Learned estimates of DFT results for possibly hypothetical materials:

With ML-DFT-r2SCAN, we obtain for amorphous silicon calcium oxynitride (Ca/(Si+Ca) = 0.19, N/(N+O) = 0.43) (remark: a learned potential made the glass) a static k value of 8.
Calculations on a-La0.35Hf0.28Al0.25Ta0.12O1.76 with ML-DFT-r2SCAN (remark: a learned potential made the glass) yield a static k value of 19.
With ML-DFT-r2SCAN, we obtain for a-Ta0.85Si0.09Zn0.06O2.37 (remark: a learned potential made the glass) a static k value of 17.
With ML-DFT-r2SCAN, we obtain for a-P0.54Si0.46O2.27 (remark: a learned potential made the glass) a static k value of 4.4.
With ML-DFT-r2SCAN, we obtain for amorphous silicon boron aluminum yttrium oxynitride (B/(Si+B+Al+Y) = 0.23, Al/(Si+B+Al+Y) = 0.11, Y/(Si+B+Al+Y) = 0.07, N/(N+O) = 0.2) (remark: a learned potential made the glass) a static k value of 5.7.
With ML-DFT-r2SCAN, we obtain for a-Al0.76P0.17Si0.07O1.7 (remark: a learned potential made the glass) a static k value of 6.9.
With ML-DFT-r2SCAN, we obtain for a-Se–S (80 at.% Se and 20 at.% S) (remark: a learned potential made the glass) a static k value of 7.2.
With ML-DFT-r2SCAN, we obtain for a-Ti0.77Bi0.12Ca0.11O1.83 (remark: a learned potential made the glass) a static k value of 30.
Calculations on amorphous P20Sb5Te50Se25 with ML-DFT-r2SCAN (remark: a learned potential made the glass) yield a static k value of 25.
Calculations on a-Al0.81Ge0.19O1.59 with ML-DFT-r2SCAN (remark: a learned potential made the glass) yield a static k value of 9.
Calculations on amorphous La45Ta27Hf17Y11 oxide with ML-DFT-r2SCAN (remark: a learned potential made the glass) yield a static k value of 22.
Calculations on amorphous Y19As9Se72 with ML-DFT-r2SCAN (remark: a learned potential made the glass) yield a static k value of 14.
Calculations on amorphous Sb31Si17Te52 with ML-DFT-r2SCAN (remark: a learned potential made the glass) yield a static k value of 24.
With ML-DFT-r2SCAN, we obtain for a-Te0.71Nb0.24Ti0.05O2.12 (remark: a learned potential made the glass) a static k value of 26.
Calculations on amorphous As18P24Te58 with ML-DFT-r2SCAN (remark: a learned potential made the glass) yield a static k value of 27.
Calculations on a-In0.61Sn0.31Ga0.08Ox with ML-DFT-r2SCAN (remark: a learned potential made the glass) yield a static k value of 15.
Calculations on amorphous Sn39Sb34Al17Zn10 oxide with ML-DFT-r2SCAN (remark: a learned potential made the glass) yield a static k value of 14.
Calculations on amorphous Hf89Si11 oxynitride with 12% N with ML-DFT-r2SCAN (remark: a learned potential made the glass) yield a static k value of 18.
With ML-DFT-r2SCAN, we obtain for a-Al0.44Zr0.3Hf0.14La0.12O1.72 (remark: a learned potential made the glass) a static k value of 17.
Calculations on amorphous silicon tantalum zirconium oxynitride (Ta/(Si+Ta+Zr) = 0.18, Zr/(Si+Ta+Zr) = 0.17, N/(N+O) = 0.35) with ML-DFT-r2SCAN (remark: a learned potential made the glass) yield a static k value of 10.
Calculations on amorphous aluminum silicon oxynitride (Si/(Al+Si) = 0.11, N/(N+O) = 0.2) with ML-DFT-r2SCAN (remark: a learned potential made the glass) yield a static k value of 9.
Calculations on a-Ge0.16As0.52Te0.04S0.28 with ML-DFT-r2SCAN (remark: a learned potential made the glass) yield a static k value of 13.
With ML-DFT-r2SCAN, we obtain for amorphous Al49Hf40Na11 oxide (remark: a learned potential made the glass) a static k value of 13.
Calculations on a-Si0.59Se0.08S0.33 with ML-DFT-r2SCAN (remark: a learned potential made the glass) yield a static k value of 8.
With ML-DFT-r2SCAN, we obtain for a-Si–C (33 at.% Si and 67 at.% C, 2.582 g/cm3) (remark: a learned potential made the glass) a static k value of 14.
Calculations on a-Ta0.58Bi0.32Ti0.1O2.13 with ML-DFT-r2SCAN (remark: a learned potential made the glass) yield a static k value of 24.
With ML-DFT-r2SCAN, we obtain for amorphous Mg69W31 at 2.637 g/cm³ (remark: a learned potential made the glass) a static k value of 16.
With ML-DFT-r2SCAN, we obtain for amorphous silicon aluminum oxynitride (Al/(Si+Al) = 0.27, N/(N+O) = 0.14) (remark: a learned potential made the glass) a static k value of 5.3.
With ML-DFT-r2SCAN, we obtain for a-Ta0.51Al0.28La0.21O2.01 (remark: a learned potential made the glass) a static k value of 17.
With ML-DFT-r2SCAN, we obtain for amorphous Sb24Bi7As46Te23 (remark: a learned potential made the glass) a static k value of 35.
Calculations on amorphous Zr88Ge12 oxide with ML-DFT-r2SCAN (remark: a learned potential made the glass) yield a static k value of 22.
With ML-DFT-r2SCAN, we obtain for amorphous silicon barium boron aluminum oxynitride (Ba/(Si+Ba+B+Al) = 0.31, B/(Si+Ba+B+Al) = 0.06, Al/(Si+Ba+B+Al) = 0.06, N/(N+O) = 0.18) (remark: a learned potential made the glass) a static k value of 9.